Calculated results with some random noise added

| formula | space group | case | functional | remark | energy of the +2/+1 transition below the conduction band bottom [eV] |
|---|---|---|---|---|---|
| o-HfO2 | Pca21 | lanthanum in place of one hafnium atom paired with yttrium substituting for hafnium | approximate HSE06 | the host may rearrange around La_Hf–Y_Hf(+2); the host may rearrange around La_Hf–Y_Hf(+1) | 5.15 |